Output of a DFT surrogate for real and hypothetical materials (not calculations).

[ML-r2SCAN meta-GGA] Mg3S4V [I-42m, No. 121], neutral v_Mg, Mg-rich: defect formation energy = 3.25 eV
[ML-r2SCAN meta-GGA] Y2Pd4P3 [P4/nmm], (112) surface: surface energy = 1.14 J/m2
[ML-r2SCAN meta-GGA] C [Fd-3m], P on C's site (remark: further charges may be stable): transition level above valence band (+1/0) = 4.28 eV
[ML-r2SCAN meta-GGA] amorphous HfSiO4 with a HfIr overlayer, with 4.5 O/nm² at the interface (remark: a learned potential made the glass): unrelaxed work of separation = 2.67 J/m²
[ML-r2SCAN meta-GGA] Ca2Nb5O9 [P4/mmm, No. 123] (remark: without LO-TO splitting): top optical phonon = 711 cm-1
[ML-r2SCAN meta-GGA] Be4Mn [Cm, No. 8]: plasma frequency = 2.46 eV
[ML-r2SCAN meta-GGA] Sr6Ca6Sc12Sb10P5 [Fmm2]: plasma frequency = 1.36 eV
[ML-r2SCAN+U] CaO6Pt2Zn [Iba2, No. 45] (remark: without LO-TO splitting): top optical phonon = 680 cm-1